Properties predicted by machine learning for materials that may not exist (not calculations)

| Crystal | Space group | Functional | Imaginary dielectric function ε2 (interband only) at 5 eV |
|---|---|---|---|
| tetragonal CaLa3Zn8Ag16 | P4_2/mnm, tetragonal | ML-r²SCAN | 5.52 |